Task: estimate the ML-r2SCAN meta-GGA result for RuSb on amorphous SiO2 (remark: a learned potential made the glass; this method failed a lab check).
Answer: effective workfunction Φ_eff 4.47 eV

Q: What does ML-r2SCAN meta-GGA give for MgPb on amorphous ZrO2 (remark: a learned potential made the glass; this method failed a lab check)?
A: The effective workfunction Φ_eff is 3.56 eV.

Task: estimate the ML-r2SCAN meta-GGA result for Bi3Ru on amorphous SiO2 (remark: a learned potential made the glass; this method failed a lab check).
Answer: effective workfunction Φ_eff 3.96 eV

Task: estimate the ML-r2SCAN meta-GGA result for Zr3Nb on amorphous ZrO2 (remark: a learned potential made the glass; this method failed a lab check).
Answer: effective workfunction Φ_eff 3.73 eV

Q: What does ML-r2SCAN meta-GGA give for crystalline TaWN2 on amorphous HfO2 (remark: a learned potential made the glass; this method failed a lab check)?
A: The effective workfunction Φ_eff is 4.60 eV.

Task: estimate the ML-r2SCAN meta-GGA result for Re3Sr on amorphous ZrO2 (remark: a learned potential made the glass; this method failed a lab check).
Answer: effective workfunction Φ_eff 3.52 eV

Task: estimate the ML-r2SCAN meta-GGA result for Zr3Al on amorphous HfO2 (remark: a learned potential made the glass; this method failed a lab check).
Answer: effective workfunction Φ_eff 3.50 eV

Task: estimate the ML-r2SCAN meta-GGA result for largely disordered ScTa on amorphous Al2O3, interfacial oxygen 7 nm⁻² (remark: a learned potential made the glass; this method failed a lab check).
Answer: effective workfunction Φ_eff 3.24 eV